formula  space group  theory  static εr
xenon tetrafluoride  P21/c  ML-r2SCAN and HSE06  5.91
lutetium magnesium fluoride Lu2MgF8  C2/m  ML-r2SCAN+U and HSE06  7.6
sodium nickel chloride NaNiCl3  P63cm  ML-r2SCAN+U and HSE06  6.6
P5S2O3F5  C2/c  ML-r2SCAN and r2SCAN+rVV10  4.53
H2CdGaSe2S2  Fmm2  ML-r2SCAN  7.9
calcium beryllium telluride Ca2BeTe3  Cc  ML-r2SCAN and r2SCAN+rVV10  9.7
ordered ZnI1.5Br1.5  C2  ML-r2SCANh  6.36
Mg3Ba2As2O2  I4/mmm  ML-r2SCAN  17.4
calcium copper oxide CaCuO2  P63/mmc  ML-r2SCAN  10.2
BeSi2O5  Pnma  ML-r2SCAN  4.78
PaNaGeO5  C2/c  ML-r2SCAN+U and HSE06  13.4
cobalt palladium zirconium oxide CoPd2ZrO6  P1  ML-r2SCAN  21.8
BiCoMnO5  Pbam  ML-r2SCAN+U and HSE06  27.1
calcium aluminum phosphide Ca3Al2P4  Pnnm  ML-r2SCAN  14.6
zinc scandium oxide ZnSc2O4  P21/c  ML-r2SCAN and r2SCAN+rVV10  19.2
Ag4SiP8  I41/a  ML-r2SCAN  14.2